| compound | symmetry | method | result |
|---|---|---|---|
| Rb2Sc2As2O (001) | C2/m | ML-r²SCAN+rVV10 | ionization energy 2.2 eV |
| K4InPCl12 | P4/mmm | ML-r²SCAN+rVV10 | hole eff. mass 2.2 m0 |